Surrogate-model predictions

tetragonal Mn2Au (110) grown on B1 CdO (100) | estimated r²SCAN+rVV10 (remark: this method failed a lab check: work of separation) | ideal work of separation: 1.6 J/m^2
tetragonal Ca3BN3 (110) grown on palmierite-type Ba3P2O8 (0001) | estimated r²SCAN+rVV10 | ideal work of separation: 0.6 J/m^2
hexagonal BN (0001) grown on tetragonal BaTe3 (100) | estimated r²SCAN+rVV10 | ideal work of separation: 0.2 J/m^2
Pm-3m CoGa(110) on C2/m TiO(201) | estimated r²SCAN+rVV10 | ideal work of separation: 2.7 J/m^2
Ti (0001) on Ta3N5 (011) | estimated r²SCAN+rVV10 (remark: this method failed its lab check) | ideal work of separation: 3.7 J/m^2
P63/mmc Cr2AlC(0001) on I-42d AgInSe2(110) | estimated r²SCAN+rVV10 (remark: this method failed a lab check: work of separation) | ideal work of separation: 2.5 J/m^2
Os (0001) on C49-structured TiSi2 (010) | estimated r²SCAN+rVV10 (remark: this method has passed no lab check, and failed one on pairs that react) | ideal work of separation: 4.5 J/m^2
rutile-type IrO2 (110) grown on tetragonal PaAs2 (001) | estimated r²SCAN+rVV10 | ideal work of separation: 2.9 J/m^2
monoclinic MgV2O6 (001) grown on rhombohedral RhF3 (01-12) | estimated r²SCAN+rVV10 | ideal work of separation: 1.5 J/m^2
Fm-3m Na2S(111) on Fm-3m Na2O(110) | estimated r²SCAN+rVV10 | ideal work of separation: 0.7 J/m^2
cubic Mg2Sn (111) grown on NaCl-type LiI (111) | estimated r²SCAN+rVV10 | ideal work of separation: 0.5 J/m^2
trigonal Sc2C (01-11) grown on tetragonal Hf2Ge (112) | estimated r²SCAN+rVV10 | ideal work of separation: 2.4 J/m^2